Estimates, from a fitted model

It is known that Li₃MnN has an ML-estimated bulk modulus of 31 GPa.
It is known that Sm2NBr3 has an ML-estimated atomic volume of 26.9 Å³.
It is known that DyI₆Rb₃ (space group Fm3̄m) has an ML-estimated melting point of 900 K.
It is known that Cs2LiNdI6 has an ML-estimated energy gap of 4.03 electron-volts.
It is known that Co₄Hf₅ has an ML-estimated formation energy of -0.49 eV/atom.
It is known that AlSSi [R3̄m] has an ML-estimated energy gap of 1.88 electron-volts.
It is known that Mo₅Nb has an ML-estimated formation energy of -0.06 eV/atom.
It is known that Rb₀.₈Na₀.₂TiAsO₅ has an ML-estimated energy gap of 3.68 electron-volts.
It is known that Cd₂La₂Sb has an ML-estimated characteristic Debye temperature of 214 kelvins.
It is known that Li₀.₉Ag₀.₁InS₂ has an ML-estimated energy gap of 3.23 electron-volts.
It is known that AlKS₂ has an ML-estimated energy gap of 4.63 electron-volts.
It is known that Bi₂Cu₂.₉₄Pd₀.₀₆H₂₄O₁₂F₁₂ has an ML-estimated atomic volume of 9.33 Å³.